formula & method & remark & mass density ρ$_{m}$ [g/cm3] \\
\hline
a-Mg–Ag–Te–Se (16 at.% Mg, 5 at.% Ag, 44 at.% Te and 35 at.% Se) & ML-r²SCAN+rVV10 & a learned potential made the glass & 5.22 \\
amorphous S61Ti39 oxide & ML-r²SCAN+rVV10 & a learned potential made the glass & 3.24 \\
a-AlSiHfON (27.8 at.% Al, 7 at.% Si, 6.1 at.% Hf, 41.4 at.% O and 17.7 at.% N) & ML-r²SCAN+rVV10 & a learned potential made the glass & 4.33 \\
a-Ge–As–Te (21 at.% Ge, 29 at.% As and 50 at.% Te) & ML-r²SCAN+rVV10 & a learned potential made the glass & 5.25 \\
amorphous Si60Co27Al13 oxide & ML-r²SCAN+rVV10 & a learned potential made the glass & 2.80 \\
a-HfBSiON (33.7 at.% Hf, 4.4 at.% B, 1.6 at.% Si, 26.5 at.% O and 33.8 at.% N) & ML-r²SCAN+rVV10 & a learned potential made the glass & 9.33 \\
a-Ge–As–Se (33 at.% Ge, 33 at.% As and 34 at.% Se) & ML-r²SCAN+rVV10 & a learned potential made the glass & 4.73 \\
Mo–Al–Ni–Zr metallic glass (57 at.% Mo, 23 at.% Al, 10 at.% Ni and 10 at.% Zr) & ML-DFT-r2SCAN & a learned potential made the glass & 7.94 \\
a-AlLaZrHfON (14 at.% Al, 9.1 at.% La, 7.6 at.% Zr, 7.2 at.% Hf, 58.5 at.% O and 3.7 at.% N) & ML-r²SCAN+rVV10 & a learned potential made the glass & 5.82 \\
Sc$_{34.9}$B$_{11}$O$_{24.3}$N$_{29.7}$ glass & ML-r²SCAN+rVV10 & a learned potential made the glass & 3.52 \\
a-In–Ge–Se (9 at.% In, 24 at.% Ge and 67 at.% Se) & ML-r²SCAN+rVV10 & a learned potential made the glass & 4.44 \\
amorphous tantalum aluminum lanthanum oxide (Al/(Ta+Al+La) = 0.1, La/(Ta+Al+La) = 0.09) & ML-r²SCAN+rVV10 & a learned potential made the glass & 7.16 \\